Values estimated by a neural network:

Formula	Space group	Functional	Birefringence at long wavelengths
CsRbNa2HfThF12	P-3	ML-r2SCAN shifted to the HSE06 gap	0.006
cesium potassium sodium bromide (Cs<sub>4</sub>K<sub>3</sub>NaBr<sub>8</sub>)	R-3m, No. 166	ML-r2SCAN+rVV10 shifted to the HSE06 gap	0.003
C<sub>15</sub>H<sub>13</sub>Br<sub>3</sub>N<sub>2</sub>O<sub>3</sub>	P-1, No. 2	ML-r2SCAN+rVV10 shifted to the HSE06 gap	0.4
HgSbO<sub>3</sub>	P-31m, No. 162	ML-r2SCAN shifted to the HSE06 gap	0.15
K<sub>2</sub>AlP<sub>8</sub>RhO<sub>24</sub>	C2/c, No. 15	ML-r2SCAN shifted to the HSE06 gap	0.024
lanthanum samarium zirconium oxide (LaSmZr<sub>2</sub>O<sub>7</sub>)	Imma, No. 74	ML-r2SCAN shifted to the HSE06 gap	0.013
K4Si5O12	I-4	ML-r2SCAN shifted to the HSE06 gap	0.004
Mg<sub>2</sub>Zn<sub>6</sub>In<sub>2</sub>CuS<sub>12</sub>	P2<sub>1</sub>, No. 4	ML-r2SCAN+rVV10 shifted to the HSE06 gap	0.14
tin tungsten fluoride (SnWF<sub>6</sub>)	R-3, No. 148	ML-r2SCAN+U shifted to the HSE06 gap	0.026
YBi2Sb9Se18	C2	ML-r2SCAN+rVV10 shifted to the HSE06 gap	0.4
sodium iridium oxide (NaIrO<sub>2</sub>)	P2/c, No. 13	ML-r2SCAN shifted to the HSE06 gap	0.4
C<sub>10</sub>H<sub>22</sub>Cl<sub>2</sub>NiN<sub>2</sub>O<sub>8</sub>S<sub>2</sub>	P-1, No. 2	ML-r2SCAN+rVV10 shifted to the HSE06 gap	0.10
Cs2LiBr3	Cmcm	ML-r2SCAN+rVV10 shifted to the HSE06 gap	0.008
calcium gallium telluride (CaGa<sub>2</sub>Te<sub>4</sub>)	P4/nbm, No. 125	ML-r2SCAN+rVV10 shifted to the HSE06 gap	0.3
Bi<sub>2</sub>Te<sub>2</sub>S	Immm, No. 71	ML-r2SCAN+rVV10 shifted to the HSE06 gap	1.1
BeAl<sub>4</sub>SbAs<sub>3</sub>Te	Cm, No. 8	ML-r2SCAN shifted to the HSE06 gap	0.025
C<sub>15</sub>H<sub>20</sub>Br<sub>2</sub>NRh	P2<sub>1</sub>/m, No. 11	ML-r2SCAN+rVV10 shifted to the HSE06 gap	0.13
BaZnP<sub>2</sub>O<sub>7</sub>	P-1, No. 2	ML-r2SCAN+U shifted to the HSE06 gap	0.021
La<sub>2</sub>(CN<sub>2</sub>)<sub>3</sub>	R-3c, No. 167	ML-r2SCAN shifted to the HSE06 gap	0.5
rubidium gold bromide (Rb<sub>2</sub>AuBr<sub>7</sub>)	I4/mmm, No. 139	ML-r2SCAN+rVV10 shifted to the HSE06 gap	0.22
BaCaSc<sub>2</sub>Cu<sub>2</sub>Se<sub>6</sub>	Cmcm, No. 63	ML-r2SCAN shifted to the HSE06 gap	0.10
ordered Rb<sub>0.8</sub>K<sub>0.2</sub>Br	Immm, No. 71	ML-r2SCAN+rVV10 shifted to the HSE06 gap	0.0010
Ba<sub>2</sub>H<sub>6</sub>N<sub>8</sub>O<sub>4</sub>	P-1, No. 2	ML-r2SCAN+rVV10 shifted to the HSE06 gap	0.3
Cs2SiS3	C2/m	ML-r2SCAN+rVV10 shifted to the HSE06 gap	0.09